Estimates from a network trained on simulations for real and hypothetical materials

When Ni2TaAl [Fm-3m] is calculated with ML-r2SCAN, the interband part of Im ε(ω) at a photon energy of 1.5 eV is 13.7.
We ran ML-r2SCAN on LaTa2Zn2O7 [Immm] and found that its interband part of Im ε(ω) at a photon energy of 1.5 eV is 1.53.
When TiMnO [#129] is calculated with ML-r2SCAN, the interband part of Im ε(ω) at a photon energy of 1.5 eV is 17.9.
When Sc₄GeB₂S [#143] is calculated with ML-r2SCAN, the interband part of Im ε(ω) at a photon energy of 1.5 eV is 16.3.
We ran ML-r2SCAN on Mn2NiSn3Ge4 [P213] and found that its interband part of Im ε(ω) at a photon energy of 1.5 eV is 42.5.
When MgAuP [#156] is calculated with ML-r2SCAN, the interband part of Im ε(ω) at a photon energy of 1.5 eV is 5.39.
When ZrPdGe [#62] is calculated with ML-r2SCAN, the interband part of Im ε(ω) at a photon energy of 1.5 eV is 29.8.
When Zr₄Ta₅Nb₆Sn₅ [#111] is calculated with ML-r2SCAN, the interband part of Im ε(ω) at a photon energy of 1.5 eV is 27.6.
We ran ML-r2SCAN on PdRhNiSb [#216] and found that its interband part of Im ε(ω) at a photon energy of 1.5 eV is 16.9.
When Na₇TlP₄Pd₄ [#63] is calculated with ML-r2SCAN, the interband part of Im ε(ω) at a photon energy of 1.5 eV is 10.3.
We ran ML-r2SCAN on Zn₂Pd₁₃PtRh₂Au₅ [#115] and found that its interband part of Im ε(ω) at a photon energy of 1.5 eV is 28.0.
We ran ML-r2SCAN on LaCu₂GaP [#107] and found that its interband part of Im ε(ω) at a photon energy of 1.5 eV is 19.1.